# Learned estimates of DFT results (not simulated directly)

With ML-r2SCAN, we obtain for orthorhombic Ti4C3O (space group No. 65) a room-temperature resistivity of 16.7 μΩ cm.
With ML-r²SCAN, quasi-harmonic to first order, we obtain for orthorhombic Ga3FeSrO7 (space group No. 35) a r²SCAN orientation-averaged coefficient of linear thermal expansion at room temperature of 7.2 ppm/°C.
With ML-r2SCAN, we obtain for Y6TaNiAs4 (space group P-62m) (remark: without LO-TO splitting) an ω_max(Γ) of 230 cm⁻¹.
Calculations on cubic BeCuNb6 (space group No. 200) with ML-r2SCAN yield an elastic shear modulus of 59 GPa.
Calculations on Se in Al at 550 K with ML-r2SCAN yield a free energy change per solute atom on segregation from the bulk to grain boundaries of -0.91 eV.
With ML-r2SCAN, we obtain for tetragonal SnPt14Sb (space group No. 123) a formation enthalpy of -0.12 eV/atom.
With ML-r²SCAN+rVV10, we obtain for a Td-MoTe2 contact to WSi2N4 monolayer an unrelaxed work of adhesion of 0.27 J/m².
Calculations on B6Ir2Pt (space group R-3m) with ML-r2SCAN yield a formation enthalpy of -0.09 eV/atom.
With ML-r2SCAN, we obtain for tetragonal Be10Si3O16 (space group No. 81) a formation enthalpy of -2.94 eV/atom.
Calculations on Ru alloyed with Li (T = 550 K) with ML-r2SCAN yield a free energy change per solute atom on segregation from the bulk to grain boundaries of -0.51 eV.
Calculations on a-(Ga2O3)0.887(SiO2)0.113 with ML-r²SCAN+rVV10 (remark: a learned potential made the glass) yield a Young's modulus of 112 GPa.
With ML-r²SCAN+rVV10, we obtain for P42/mnm MgF2(110) on P4/mmm MnGa(110), fit 3 (remark: this method failed a lab check) a work of interfacial separation of 0.57 J/m².